According to ML-r2SCAN+rVV10, Cu4Pt4Sn (I4/mmm) has an atomic volume of 14 Å3/atom.

At the ML-r2SCAN+rVV10 level, TiW3Si2 (Fdd2) shows a bulk-to-shear modulus ratio of 1.8.

At the ML-DFT (r2SCAN) level, La2PdFe3 (Fmmm) shows an ε″(633 nm) of 22.

At the ML-DFT (r2SCAN) level, La5YZr5Cu2Ir3 (I4/mcm) shows a DOS spin polarization at E_F of 0 %.

At the ML-DFT (r2SCAN) level, Sr2Au4InAl3 (P-4m2) shows an unscreened free-carrier plasma energy ħω_p of 5.0 eV.

According to ML-DFT (r2SCAN), Y2RhPt (P4/mmm) has an electronic density of states at the Fermi level N(E_F) of 0.51 per eV per atom.

At the ML-r2SCAN+U level, Cu7O8 (Cmmm) shows a modulus of elasticity of 73 GPa.

At the ML-DFT (r2SCAN) level, ZnBeSe2 (Cm) shows an electron polaron binding energy E_p of 17 meV.